a-Te₀.₄₉Sb₀.₃₃As₀.₁₈ by ML-r2SCAN+rVV10 (remark: a learned potential made the glass) → elastic modulus 21.8 GPa